Sr3Ga10GeO20 [C2/m] was studied in ML-HSE, where its predicted band gap equals 4.59 eV.

Within ML-HSE, Dy4TeSeO2F4 [P2_1, no. 4] (remark: 4f levels left out) is found to have a predicted band gap of 3.18 eV.

Rb2Ag2PuTe4 [C2/m] was studied in ML-HSE, where its predicted band gap equals 0.09 eV.

C19H15N3 [P-1, no. 2] was studied in ML-HSE, where its predicted band gap equals 3.08 eV.

MoAl2O6 [I-42d, no. 122] was studied in ML-PBE0, where its predicted band gap equals 5.55 eV.

Within ML-PBE0, SrHfB2O6 [R-3, no. 148] is found to have a predicted band gap of 7.73 eV.

Within ML-HSE, Rh2Ni7O10 [P-1, no. 2] is found to have a predicted band gap of 3.16 eV.

AgCeCl5 [C2/c] was studied in ML-HSE, where its predicted band gap equals 1.96 eV.

Within ML-HSE, HfK2Br2Cl2F2 [Pc, no. 7] is found to have a predicted band gap of 5.52 eV.

Within ML-HSE, LaDy15Zr16O56 [C2] (remark: 4f levels left out) is found to have a predicted band gap of 5.83 eV.

Within ML-HSE, Dy4AsS3 [Pm-3m] (remark: 4f levels left out) is found to have a predicted band gap of 0.00 eV.

Within ML-HSE, PbCu8Sr3Se8 [C2/c, no. 15] is found to have a predicted band gap of 1.50 eV.

Within ML-HSE, AlZn2AgTe4 [I-42m, no. 121] is found to have a predicted band gap of 2.10 eV.

CaIn3Ag2SnPt12 [P4/mmm] was studied in ML-HSE, where its predicted band gap equals 0.00 eV.

CuVHfTe2O9 [P-1, no. 2] was studied in ML-HSE, where its predicted band gap equals 2.49 eV.

Within ML-HSE, Rb4GeP2S8 [P-1, no. 2] is found to have a predicted band gap of 3.54 eV.